Within ML-DFT-r2SCAN, Ba3Tl2Si2WO13 in P-3m1 is found to have a r2SCAN-BTE orientationally averaged lattice thermal conductivity at 300 K in the isotopically pure limit of 1.54 W/m-K.
BaLaSi4N7 in P63mc was studied in ML-DFT-r2SCAN, where its average electron effective mass equals 0.54 mₑ.
amorphous Ga–Ge–Sb–Se (6 at.% Ga, 30 at.% Ge, 16 at.% Sb and 48 at.% Se) was studied in ML-r2SCAN+D3 (remark: a learned potential made the glass), where its energy of formation equals -0.15 eV per atom.
S-site Sb (Sb_S) in cubic MgS4Zn3 in #215 (in the growth that favours it most) was studied in ML-r2SCAN with HSE06 band edges (remark: further charges may be stable), where its ΔHf (EF = E_VBM + Eg/2) equals 1.73 eV.
bilayer GeAs2S4 was studied in ML-r2SCAN+rVV10 (remark: this method failed a lab check), where its work of adhesion equals 0.302 J/m².
monoclinic Ca2Hf3O8 in #12 was studied in ML-r2SCAN0, where its total (electronic + ionic) dielectric constant equals 13.4.
Within ML-HSE06, on the structure from r2SCAN+U, monoclinic Ga8Nb7O32P in #8 is found to have an electronic part of the relative permittivity (εel) of 3.90.
amorphous GaZnZrOx (Ga:Zn:Zr = 46:32:22) was studied in ML-r2SCAN+rVV10 (remark: a learned potential made the glass), where its mass per unit volume equals 5.32 g/cm^3.
the L21 AlNi2Sc(1 1 0) surface was studied in ML-r2SCAN+rVV10, where its surface energy γ equals 1.83 J/m².
Within ML-DFT-r2SCAN, Tl3Cu in contact with amorphous ZrO2 (remark: a learned potential made the glass; this method failed a lab check) is found to have an effective work function (EWF) of 3.92 eV.
Within ML-r2SCAN+U, cubic GaLiMo4O8 in #216 is found to have an average electron effective mass of 0.67 mₑ.
Within ML-r2SCAN+rVV10, Cu2HgGeS4 (103) covered by body-centered cubic W (110), lattice match 2 (remark: this method failed a lab check) is found to have an interfacial work of separation of 2.94 J/m².